# Estimates from a network trained on simulations for known or invented materials (not calculations)

ML-HSE run on LaSnNpO6 (space group P-31c) finished: predicted E_g = 3.04 eV
ML-r²SCAN run on Sc4ZrRu5 (space group P4/mmm), (110) surface finished: E_vac − E_F = 4.13 eV